KNiO2 in C2/m | ML-HSE06 hybrid DFT | reflectance in the transparent region below the gap 0.096